Estimates from a network trained on simulations for real and hypothetical materials (not simulated directly)

We ran ML-r²SCAN and r²SCAN+rVV10 on Zn2TiBa2Se6 [I-42d] and found that its Δn is 0.133. We ran ML-DFT-HSE06 on Mo2LaSbO9 [C2/c] and found that its Δn is 0.049. When In5P3S3 [Pmm2] is calculated with ML-DFT-r2SCAN, the Δn is 0.039. When Rb2Al2O(PO4)2 [P-1] is calculated with ML-DFT-HSE06, the Δn is 0.015. We ran ML-r²SCAN+U and HSE06 on ReBa2F8 [C2/m] and found that its Δn is 0.037. We ran ML-r²SCAN, of the electrons alone, at long wavelengths on Ge10Mo3N14 [P321] and found that its Δn is 0.421. When Sb2CoO7S [Pbcm] is calculated with ML-r²SCAN+U+rVV10 and HSE06, the Δn is 0.087. When HgCu2SeTe2S2 [C2] is calculated with ML-DFT-HSE06, the Δn is 0.450. When TaAg3O4 [P4122] is calculated with ML-HSE06, of the electrons alone, at long wavelengths, the Δn is 0.021. We ran ML-r²SCAN and HSE06 on Cr4AlAuSe8 [F-43m] and found that its Δn is 0.000. When C5H4CuNS [Cmc21] is calculated with ML-DFT-HSE06, the Δn is 0.394. We ran ML-DFT-r2SCAN on Sm2O2Se [P-3m1] and found that its Δn is 0.015. We ran ML-DFT-HSE06 on Sn3V4HfY4O24 [Pna21] and found that its Δn is 0.052. We ran ML-r²SCAN and r²SCAN+rVV10 on SnLi4Te4 [I-42m] and found that its Δn is 0.039. When Mg2As2O6 [C2/m] is calculated with ML-DFT-HSE06, the Δn is 0.079. We ran ML-DFT-r2SCAN on CsAg [Pm-3m] and found that its Δn is 0.000. We ran ML-DFT-HSE06 on YHSe [P-6m2] and found that its Δn is 0.010. We ran ML-DFT-HSE06 on SrCa6O(AsO4)4 [R-3m] and found that its Δn is 0.012. When SbIn2O4 [P4/nnc] is calculated with ML-r²SCAN and r²SCAN+rVV10, the Δn is 0.058. When FeLi2O4 [Fd-3m] is calculated with ML-r²SCAN and r²SCAN+rVV10, the Δn is 0.018. We ran ML-DFT-r2SCAN on Sn2Ge7Si6 [C2221] and found that its Δn is 0.034. When Ce3Mn9Tl6ZnS19 [P-1] is calculated with ML-r²SCAN, of the electrons alone, at long wavelengths, the Δn is 0.075. We ran ML-DFT-HSE06 on TiSeS [P3m1] and found that its Δn is 1.454. When Bi2Fe3Li5O10 [P1] is calculated with ML-HSE06, on the structure from r²SCAN+U, of the electrons alone, at long wavelengths, the Δn is 0.156.